Approximate values from a learned model for materials that may not exist (not first-principles results).

At the ML-r²SCAN+rVV10 with HSE06 band edges level, BiAlO3(11-20) covered by LiF(100) shows a valence band offset ΔEv (positive if lower in BiAlO3) of -2.67 eV.